Task: estimate the ML-DFT (r2SCAN) result for WIn4 in Im-3m.
Answer: shear modulus 48 GPa

Q: What does ML-DFT (r2SCAN) give for the (001) surface of La3Sb in P42/n?
A: The work function is 2.9 eV.

Task: estimate the ML-HSE06 + spin-orbit coupling result for In0.9375Al0.0625As0.875Sb0.125/In0.4375Al0.5625As0.75Sb0.25 on GaSb(001) (remark: this method failed a lab check).
Answer: hole barrier from the first layer into the second 0.1 eV

Q: What does ML-DFT (r2SCAN) give for Sc2Rh5Al in Pbam?
A: The bulk modulus is 190 GPa.

Q: What does ML-DFT (r2SCAN) give for amorphous Ge9S36Te55 (remark: a learned potential made the glass)?
A: The static dielectric constant is 22.

Task: estimate the ML-DFT (r2SCAN) result for ThV3AgSeO13 in P1.
Answer: formation energy -2.2 eV per atom

Q: What does ML-DFT (r2SCAN) give for ω-Hf (11-20)?
A: The work function is 3.4 eV.

Task: estimate the ML-r2SCAN+rVV10 result for Cd6GaSb4F3 in R3 (temperature: 300).
Answer: mean lattice thermal conductivity with one isotope of each element at 300 K by the Boltzmann equation in r2SCAN 0.8 W/(m K)

Q: What does ML-r2SCAN+rVV10 give for amorphous gallium zinc tungsten oxide (Ga0.46Zn0.36W0.18O1.59) (remark: a learned potential made the glass)?
A: The Young's modulus is 74 GPa.

Task: estimate the ML-r2SCAN+rVV10 result for Rb2LiRhCl6 in P-3m1 (remark: without LO-TO splitting).
Answer: highest zone-center phonon 370 cm⁻¹

Q: What does ML-r2SCAN+rVV10 with HSE06 band edges give for Mo vacancy in Sc3MoN4 in I-43m (remark: further charges may be stable)?
A: The transition level above valence band (0/-1) is 0.3 eV.

Q: What does ML-DFT (r2SCAN) give for P7Mo2O in I4/mmm?
A: The predicted band gap is 0.0 eV.